Surrogate-model predictions

LaCuO$_{3}$(01$\bar{1}$2) (R$\bar{3}$c)/Pd$_{4}$S(100) (P$\bar{4}$2$_{1}$c) interface; ML-predicted r2SCAN+rVV10; ideal work of separation: 2.45 J/m^2
Rh$_{2}$P(110) (Fm$\bar{3}$m)/MoS$_{2}$(0001) (P6$_{3}$/mmc) interface; ML-predicted r2SCAN+rVV10 (remark: this method failed a lab check: work of separation); ideal work of separation: 1.02 J/m^2